Estimated by a model fitted to DFT

Q: What does surrogate r2SCAN+rVV10 give for a lutetium monosulfide (100)/zinc oxide (11-20) stack (remark: this method failed a lab check: work of separation)?
A: The work of separation is 2.3 J/m².

Q: What does surrogate r2SCAN+rVV10 give for an ErNiSb(110)/iron monosilicide (110) stack?
A: The work of separation is 3.1 J/m².

Q: What does surrogate r2SCAN+rVV10 give for P42/mnm ZnF2(100) on Fm-3m BaTe(100)?
A: The work of separation is 0.6 J/m².

Task: estimate the surrogate r2SCAN+rVV10 result for yttrium(0001) on an andalusite-type Al2SiO5(001) substrate (remark: this method failed a lab check: a work of adhesion's change between two substrates).
Answer: work of separation 2.2 J/m²

Q: What does surrogate r2SCAN+rVV10 give for a scandium monosilicide (001)/PtCoO2(0001) stack?
A: The work of separation is 5.7 J/m².

Q: What does surrogate r2SCAN+rVV10 give for a VTc(100)/chromium nitride (100) stack (remark: this method failed a lab check: work of separation)?
A: The work of separation is 4.5 J/m².

Q: What does surrogate r2SCAN+rVV10 give for a rhodium(III) oxide (100)/thallium chloride (110) stack?
A: The work of separation is 1 J/m².

Q: What does surrogate r2SCAN+rVV10 give for a lithium bromide (100)/NaMgAs(001) stack?
A: The work of separation is 0.3 J/m².

Q: What does surrogate r2SCAN+rVV10 give for a trivanadium silicide (110)/Ca3AsN(100) stack (remark: this method failed a lab check: work of separation)?
A: The work of separation is 2.7 J/m².

Q: What does surrogate r2SCAN+rVV10 give for I4/mmm Y2BiO2(101) on P-6m2 MoP(10-11)?
A: The work of separation is 1.7 J/m².

Q: What does surrogate r2SCAN+rVV10 give for a cadmium(10-10)/dysprosium dihydride (110) stack?
A: The work of separation is 1.2 J/m².

Task: estimate the surrogate r2SCAN+rVV10 result for Cmce Ga(111) on Immm Rb2PtS2(011) (remark: this method failed a lab check: work of separation).
Answer: work of separation 0.6 J/m²

Q: What does surrogate r2SCAN+rVV10 give for a diiridium phosphide (110)/magnesium aluminate (100) stack (remark: this method failed a lab check: work of separation)?
A: The work of separation is 1.6 J/m².

Task: estimate the surrogate r2SCAN+rVV10 result for P63/mmc TiSe(10-10) on P4/mmm Ba2Nb5O9(001).
Answer: work of separation 0.8 J/m²

Q: What does surrogate r2SCAN+rVV10 give for a Pd7Se4(100)/titanium aluminide (110) stack?
A: The work of separation is 3.3 J/m².

Q: What does surrogate r2SCAN+rVV10 give for a hafnium(10-10)/Cs2P3(001) stack (remark: this method failed a lab check: work of separation)?
A: The work of separation is 1.2 J/m².